# Approximate values from a learned model for known or invented materials

orthorhombic CaZn₂O₃ in Cmc2₁, No. 36, neutral O vacancy (V_{O}), oxygen-rich environment | ML-r2SCAN | E_form 4.4 eV